Surrogate-model predictions

formula  system  functional  association energy for Ag_Si(0) + In_Si(0) → Ag_Si–In_Si(0) [eV]
hafnon, HfSiO4  nearest-neighbour pair of one Ag atom in place of a host Si atom and substitutional In on the Si site  estimated HSE06  0.55